{"formula": "amorphous Se₀.₇₃As₀.₂₂Sb₀.₀₅", "xc": "ML-r2SCAN+D3", "remark": "a learned potential made the glass", "estimated gap without tail states [eV]": 1.50}
{"formula": "amorphous Si₀.₇₇Mg₀.₂₃O₁.₇₇", "xc": "ML-DFT-r2SCAN", "remark": "a learned potential made the glass", "estimated gap with tail states [eV]": 4.49}
{"formula": "amorphous La0.9Er0.1O1.5 on 4H-SiC", "xc": "ML-r2SCAN with hybrid band edges", "remark": "a learned potential made the glass; this method failed a lab check; 4f levels left out", "electron barrier [eV]": 0.03}
{"formula": "Ba2Ni4IrSb3", "sg": "P-4m2", "xc": "ML-DFT-r2SCAN", "estimated band gap [eV]": 0.00}
{"formula": "tetragonal ZnCdSi₂N₄", "sg": "I-4", "xc": "ML-r2SCANh", "static dielectric constant": 9.7}
{"formula": "bilayer InAgSe3", "xc": "ML-r2SCAN+rVV10", "remark": "this method failed a lab check", "work of separation [J/m²]": 0.359}
{"formula": "monoclinic Cs₂CuF₈", "sg": "C2/m", "xc": "ML-DFT-r2SCAN", "mean electron effective mass [m_e]": 11.8}
{"formula": "orthorhombic CdBeSe₂", "sg": "Pna2₁", "xc": "ML-HSE06+D3", "estimated band gap [eV]": 2.88}
{"formula": "monoclinic TiSe₃", "sg": "P2₁/m", "case": "(001) surface", "xc": "ML-r2SCAN+D4", "ionization energy [eV]": 5.10}
{"formula": "Al₀.₅₆₂₅Ga₀.₄₃₇₅As/Cd₀.₁₂₅Mg₀.₈₇₅S heterojunction (substrate: GaAs(001))", "xc": "ML-HSE06 + spin-orbit coupling", "remark": "this method failed a lab check", "hole barrier from the first layer into the second [eV]": 2.21}
{"formula": "rhombohedral Ta₁₀C₉", "sg": "R-3m", "xc": "ML-r2SCAN, from the Fermi surface", "mean plasma frequency [eV]": 4.29}
{"formula": "amorphous Te₀.₅₁Bi₀.₄₂Ti₀.₀₇O₁.₇₉", "xc": "ML-r2SCAN+rVV10", "remark": "a learned potential made the glass", "Young's modulus [GPa]": 43.9}
{"formula": "Ir(111)/Mo-terminated Mo₃Si(110) (A15 type) interface", "xc": "ML-r2SCAN+rVV10", "remark": "this method failed a lab check", "work of separation [J/m²]": 5.31}
{"formula": "Ca3HfZr2N6", "sg": "C2/m", "case": "Nb on Zr's site", "xc": "ML-DFT-HSE06", "remark": "further charges may be stable", "transition level above valence band (+1/0) [eV]": 1.43}
{"formula": "monoclinic Y₂CoAlO₆", "sg": "P2₁/c", "case": "(010) surface, from the bulk band edges", "xc": "ML-r2SCAN+U", "ionization energy [eV]": 6.69}
{"formula": "orthorhombic Sr₂TeO₄", "sg": "Pbca", "xc": "ML-r2SCAN+U", "remark": "without LO-TO splitting", "highest zone-center phonon frequency [cm-1]": 717}
{"formula": "Ba3InSb3", "sg": "Pnma", "case": "at 300 K", "xc": "ML-r2SCAN+rVV10", "isotopically pure lattice thermal conductivity [W/(m K)]": 1.09}
{"formula": "rhombohedral NaPtPS₄", "sg": "R-3m", "case": "Pt_Na defect", "xc": "ML-r2SCAN with HSE06 band edges", "remark": "further charges may be stable", "transition level above valence band (+1/0) [eV]": 1.10}
{"formula": "monoclinic CeAcN₂I", "sg": "P2₁/m", "case": "(001) surface, from the bulk band edges", "xc": "ML-r2SCAN+rVV10", "ionization energy [eV]": 5.44}
{"formula": "tetragonal MnHfCr", "sg": "I4mm", "xc": "ML-DFT-r2SCAN", "shear modulus [GPa]": 68}
{"formula": "In23Ge14.1O62.8 glass", "xc": "ML-DFT-r2SCAN", "remark": "a learned potential made the glass", "static dielectric constant": 13.2}
{"formula": "orthorhombic Cs₂HfS₄", "sg": "Pbca", "case": "N_S defect", "xc": "an ML model of the study of a defect (r2SCAN+rVV10, against HSE06's band edges)", "remark": "further charges may be stable", "defect's formation energy in mid-gap, under the growth that favours it [eV]": 2.80}
{"formula": "monoclinic Sr₃Ge₂As₄", "sg": "C2/c", "xc": "ML-DFT-HSE06", "electronic permittivity": 9.0}
{"formula": "Ge(111) contacted by YIr₂", "xc": "ML-r2SCAN with HSE06 band edges", "remark": "this method failed a lab check", "electron barrier [eV]": 0.47}
{"formula": "SrNbWO6", "sg": "P4/nmm", "xc": "ML-DFT-r2SCAN", "bulk modulus [GPa]": 185}
{"formula": "Ag(001)/BN(0001) (layered boron nitride structure) interface", "xc": "ML-r2SCAN+rVV10", "remark": "this method failed a lab check", "work of separation [J/m²]": 0.43}
{"formula": "pyrochlore Ho₂Ru₂O₇", "xc": "ML-DFT-HSE06", "remark": "4f levels left out", "estimated band gap [eV]": 1.59}
{"formula": "C13H8O3S", "sg": "C2/c", "case": "at 300 K", "xc": "ML-r2SCAN+rVV10", "isotopically pure lattice thermal conductivity [W/(m K)]": 1.80}
{"formula": "K(110)/B-terminated VB₂(0001) (aluminium diboride type) interface", "xc": "ML-r2SCAN+rVV10", "remark": "this method failed a lab check", "work of separation [J/m²]": 1.77}
{"formula": "orthorhombic In₃Co₄Tl₃", "sg": "Cmmm", "xc": "ML-DFT-r2SCAN", "formation energy [eV/atom]": 0.17}
{"formula": "cubic Na₃Sb₄O₁₂", "sg": "Im-3", "case": "(100) surface", "xc": "ML-r2SCAN+rVV10", "surface energy [J/m2]": 1.21}
{"formula": "RuSb₂(110) on an AgGaSe₂(110) substrate", "xc": "ML-r2SCAN+rVV10 with HSE06 band edges", "valence offset (film less substrate) [eV]": 0.28}